Machine-learning estimates, not calculations

Calculations on the interface between Zr(0001) and KTaO3(110) with ML-r²SCAN+rVV10 (remark: this method failed a lab check: a work of adhesion's change between two substrates) yield a reversible work per unit area to separate the interface into two free surfaces of 2.2 J/m2.
Calculations on F-43m SiC(110) on Pm-3m Na3OCl(100) with ML-r²SCAN+rVV10 yield a work per unit area to separate the interface into two free surfaces of 2.5 J/m2.
With ML-r²SCAN+rVV10, we obtain for orthorhombic Ca2Sn(100) deposited on SiO2(001) [I-42d] a work per unit area to separate the interface into two free surfaces of 2.7 J/m2.
With ML-r²SCAN+rVV10, we obtain for cubic LaPb3(110) deposited on rhombohedral Al2O3(01-12) (remark: this method failed a lab check: work of separation) a work per unit area to separate the interface into two free surfaces of 0.9 J/m2.
Calculations on tetragonal Ta2Ni(211) deposited on wurtz-kesterite Ag2ZnSiS4(010) with ML-r²SCAN+rVV10 (remark: this method failed a lab check: work of separation) yield a work per unit area to separate the interface into two free surfaces of 2.2 J/m2.
Calculations on orthorhombic Nb2C(100) deposited on orthorhombic VB(001) with ML-r²SCAN+rVV10 yield a work per unit area to separate the interface into two free surfaces of 4 J/m2.
With ML-r²SCAN+rVV10, we obtain for orthorhombic CuTe(001) deposited on hexagonal TaSi2(10-11) a work per unit area to separate the interface into two free surfaces of 1 J/m2.
With ML-r²SCAN+rVV10, we obtain for the interface between W(110) and C49-type TiSi2(001) (remark: this method has passed no lab check, and failed one on pairs that react) a reversible work per unit area to separate the interface into two free surfaces of 4.3 J/m2.